formula & space group & case & theory & remark & result \\
\hline
amorphous Sn78Sr15Ga7 oxide & - & - & ML-r2SCAN meta-GGA & a learned potential made the glass & static relative permittivity 14 \\
Sn3Ge & Pmma & Sn and Ge on each other's sites, charge: 0 & ML-r2SCAN meta-GGA & - & ΔE for site exchange of a nearby atom pair 0.0 eV \\
LiYTi₁₅O₃₂ & Pmm2, no. 25 & - & ML-B3LYP & - & ion-clamped dielectric constant 4.5 \\
Ca3La2Ag3CrF18 & P1 & - & ML-r2SCAN meta-GGA & - & G-modulus 22 GPa \\
(111)-oriented CoRhPt₂ surface & P4/mmm, no. 123 & - & ML-r2SCAN meta-GGA & - & surface energy σ 1.9 J/m^2 \\
(11-1)-oriented Al₆Bi₄B₃Sb₈ surface & P-1, no. 2 & - & ML-r2SCAN meta-GGA & - & work function Φ 4.5 eV \\
K₂CrHf₂S₆ & C2/m, no. 12 & - & ML-r2SCAN and r2SCAN+rVV10 & - & static dielectric constant ε0 13 \\
amorphous Fe77B19Ni4 & - & - & ML-r2SCAN meta-GGA & a learned potential made the glass & formation energy 0.0 eV per atom \\
(20-21)-oriented Sc₄TiBe₅ surface & P6₃/mmc, no. 194 & - & ML-r2SCAN meta-GGA & - & work function Φ 3.4 eV \\
MgCd₂Se₂S & Cmc2₁, no. 36 & chlorine dopant on a sulfur site & ML-HSE06 hybrid DFT & further charges may be stable & acceptor ionization energy (-/0) 2.6 eV \\
(0001)-oriented AlSnN surface & P-3m1, no. 164 & - & ML-r2SCAN meta-GGA & - & surface energy σ 0.2 J/m^2 \\
interface of InAs with Cd₀.₄₃₇₅Zn₀.₅₆₂₅Te grown on GaAs(110) & - & - & ML-HSE06 with spin–orbit coupling & this method failed a lab check & valence band offset ΔEv (positive if lower in Zn₀.₅₆₂₅Cd₀.₄₃₇₅Te) -0.1 eV \\
(110)-oriented YCu₂Sn₅Te₈ surface & I4/mmm, no. 139 & - & ML-BEEF-vdW, on RPBE's structures & - & adsorption energy ΔE_O calculated with the BEEF-vdW functional 0.5 eV \\
AuPO4 & I41/amd & interstitial O & ML-r2SCAN with HSE06 band edges & further charges may be stable & acceptor ionization energy (-/0) 2.5 eV \\
MgNiPdO4 & Imma & (013) surface & ML-r2SCAN meta-GGA & - & r2SCAN Ead(CO) -1.3 eV \\
(010)-oriented Sr₂TmSbO₆ surface & P2₁/c, no. 14 & - & ML-r2SCAN+rVV10 & - & surface energy σ 1.6 J/m^2 \\